Estimates, from a fitted model

For each compound: ML-estimated forbidden gap [eV]; ML-estimated dielectric constant; ML-estimated enthalpy of formation from the elements [eV/atom]; ML-estimated volume per atom [Å³]
CaMgSO: 4.8 11 -2.62 16.52
TiV2O7: 2.3 23 -2.61 15.24
CaMn(VO4)2: 1.6 12 -2.49 12.85
Sr0.1Eu0.9I2: 3.1 7.8 -1.90 41.2
CaP2.85Al0.15: 1.5 16 -0.76 20.8
phosphenic fluoride: 8.1 4.0 -2.41 14.11
TiS0.1O1.9 (I41/amd): 2.7 42 -3.17 11.70
Bi1.17Sb0.83YO4Cl: 2.2 23 -2.21 16.29
La0.89Ce0.11P3O9 (C222_1, No. 20): 7.6 7.1 -2.86 13.84
BiSBr0.67Cl0.33 (Pnma): 1.9 44 -0.63 26.1
CsI0.2Br0.8: 6.5 6.5 -2.05 41.7
AlSe3: 1.7 10 -0.67 25.9
Rb2Hg3Se4: 2.0 14 -0.68 30.2
TlPPbO4: 3.7 22 -1.89 16.65
Sr0.1Mg0.9Cd4S5: 2.8 8 -0.96 24.5
CsLu7S3.3Se7.7: 1.9 13 -2.10 27.1
Ba0.7Sr0.3CuSeO: 0.9 17 -1.67 20.0
LiCrPbS0.4Se2.6: 0.73 38 -0.81 21.6
Al4AsS3: 2.2 12 -1.02 20.7
MgSiSb2 (Pna2_1, No. 33): 1.4 12 -0.15 29.3
Lu0.51Sm0.49VO4: 3.6 11 -3.15 13.50
PRuSe: 1.1 24 -0.59 16.21
CsTmSiO0.12S3.88 (P2_12_12_1, No. 19): 3.6 10 -1.71 26.3
BaGdInO4: 4.1 19 -2.94 15.33